Estimated by a model fitted to DFT

formula & functional & remark & work of separation [J/m²] \\
\hline
Fm-3m Th(111) on P-6m2 NbN(10-10) & estimated r2SCAN+rVV10 & - & 3.42 \\
Y(0001) on a NiSi2(111) (fluorite structure) substrate & estimated r2SCAN+rVV10 & this method has passed no lab check, and failed one on pairs that react & 3.03 \\